amorphous Ge28Se45Te27 was studied in ML-r2SCAN+rVV10 (remark: a learned potential made the glass), where its Young's modulus of elasticity equals 17 GPa.